At the ML-BEEF-vdW, on RPBE's structures level, the Zr3TiN(001) surface (space group P21/m, no. 11) shows an adsorption energy of H by BEEF-vdW of -1.1 eV.
According to an ML model of the study of adsorption in HSE06+D4 (starting from r²SCAN's structures), the W2SO7(100) surface (space group Pmn21, no. 31) has an adsorption energy of NH3 by HSE06+D4 of -1.8 eV.
At the ML model of the study of adsorption in HSE06+D4 (starting from r²SCAN's structures) level, the In6Se7(102) surface (space group P21/m, no. 11) shows an adsorption energy of S by HSE06+D4 of 0.3 eV.
At the ML-RPBE level, the K2Si5N8(100) surface (space group P2/c, no. 13) shows an adsorption energy of H by RPBE of -0.3 eV.
At the ML-RPBE level, the Sc3Re2NiB6(11-20) surface (space group R3m, no. 160) shows an adsorption energy of N by RPBE of -1.7 eV.
At the ML model of the study of adsorption in HSE06 (starting from r²SCAN+rVV10's structures) level, the TiCr2P6(11-21) surface (space group P6222, no. 180) shows an adsorption energy of H by HSE06 of -0.4 eV.
According to ML-r2SCAN, the MgRh2Ga3(130) surface (space group Cmmm, no. 65) has an adsorption energy of CO by r2SCAN of -1.5 eV.
According to an ML model of the study of adsorption in HSE06+D4 (starting from r²SCAN's structures), the Ba2Pd3PtTl2Ca2(11-2) surface (space group Pm, no. 6) has an adsorption energy of CO by HSE06+D4 of -1.6 eV.
At the ML-RPBE level, the Mg3B4(011) surface (space group Immm, no. 71) shows an adsorption energy of N by RPBE of -0.9 eV.
According to an ML model of the study of adsorption in HSE06 (starting from r²SCAN's structures), the (0001) surface of Be2Hf5N4 (space group P-3m1) has an adsorption energy of Cl by HSE06 of -2.2 eV.
At the ML model of the study of adsorption in HSE06+D4 (starting from r²SCAN's structures) level, the K3AgSb4S9(31-1) surface (space group C2/m, no. 12) shows an adsorption energy of CO by HSE06+D4 of -0.4 eV.
At the ML model of the study of adsorption in HSE06 (starting from r²SCAN+rVV10's structures) level, the BiPtPo(100) surface (space group P213, no. 198) shows an adsorption energy of CO by HSE06 of -0.6 eV.
According to ML-RPBE, the (110) surface of Cu9Bi12Sb2Te4 (space group I4/mmm) has an adsorption energy of CO by RPBE of -0.4 eV.
At the ML-r2SCAN level, the MoFeC(121) surface (space group Pnma, no. 62) shows an adsorption energy of F by r2SCAN of -1.3 eV.
At the ML model of the study of adsorption in HSE06+D4 (starting from r²SCAN+rVV10's structures) level, the AlSi2(010) surface (space group Cmcm, no. 63) shows an adsorption energy of CO by HSE06+D4 of -0.8 eV.
According to an ML model of the study of adsorption in HSE06 (starting from r²SCAN's structures), the (102) surface of HfZr9Pd2 (space group Amm2) has an adsorption energy of CO by HSE06 of -3.6 eV.
According to ML-r2SCAN, the (013) surface of MgNb5Ru6 (space group Immm) has an adsorption energy of H by r2SCAN of -1.0 eV.
According to an ML model of the study of adsorption in HSE06 (starting from r²SCAN's structures), a (102) slab of cadmium tin diphosphide (CdSnP2) (space group I-42d, no. 122) has an adsorption energy of H by HSE06 of -0.4 eV.
According to ML-RPBE, the Er2Cr9Ga3Co6Ir10(001) surface (space group I4mm, no. 107) has an adsorption energy of H by RPBE of -0.4 eV.
At the ML-BEEF-vdW, on RPBE's structures level, the ZnGa2SiN4(010) surface (space group Pmn21, no. 31) shows an adsorption energy of O by BEEF-vdW of 2.2 eV.
According to ML-RPBE, the Tm4Ni3Zn(001) surface (space group Pmm2, no. 25) has an adsorption energy of N by RPBE of -1.1 eV.
At the ML-RPBE level, the Pd6PtGe2(10-11) surface (space group R-3m, no. 166) shows an adsorption energy of S by RPBE of -1.0 eV.
At the ML-RPBE level, the Mg5Se4O(100) surface (space group I-4m2, no. 119) shows an adsorption energy of O by RPBE of 1.3 eV.
At the ML-r2SCAN level, the PdBiSn(111) surface (space group F-43m, no. 216) shows an adsorption energy of C by r2SCAN of 4.6 eV.
According to ML-RPBE, the Zr6Fe16Ge7(110) surface (space group Fm-3m, no. 225) has an adsorption energy of CO by RPBE of -2.2 eV.
At the ML-BEEF-vdW, on RPBE's structures level, a (01-12) slab of barium silicide (BaSi2) (space group P-3m1, no. 164) shows an adsorption energy of CH3 by BEEF-vdW of 0.4 eV.
At the ML model of the study of adsorption in HSE06 (starting from r²SCAN+rVV10's structures) level, a (11-23) slab of iron(III) borate (FeBO3) (space group R-3c, no. 167) shows an adsorption energy of CO by HSE06 of -0.3 eV.
At the ML-RPBE level, the VCoGe2(111) surface (space group P4/mmm, no. 123) shows an adsorption energy of H by RPBE of -0.2 eV.
At the ML model of the study of adsorption in HSE06 (starting from r²SCAN's structures) level, the (010) surface of Pt2GeO6 (space group C2/m) shows an adsorption energy of H by HSE06 of -1.4 eV.
At the ML-RPBE level, the Zr4NbBi4(110) surface (space group I4/m, no. 87) shows an adsorption energy of Cl by RPBE of -1.4 eV.
At the ML-RPBE level, the PrTi5BiSb4(110) surface (space group I4/m, no. 87) shows an adsorption energy of H by RPBE of -0.5 eV.
At the ML model of the study of adsorption in HSE06+D4 (starting from r²SCAN's structures) level, the ZrNiIr(10-11) surface (space group P63/mmc, no. 194) shows an adsorption energy of OH by HSE06+D4 of -1.8 eV.